crystal & symmetry & case & method & remark & result \\
\hline
PbSnTe2 & R3m, #160 & silver atom occupying a lead lattice site, at the allowed chemical potentials that minimize its formation energy & ML-r²SCAN+rVV10 with HSE06 band edges & further charges may be stable & formation energy (EF = Eg/2) -0.18 eV \\
Rb2YbMgSb2 & P-4m2, #115 & aluminum atom occupying a magnesium lattice site & an ML model of the study of a defect (r²SCAN, against HSE06's band edges) & further charges may be stable & defect formation energy at mid-gap under the most favorable growth conditions 0.40 eV \\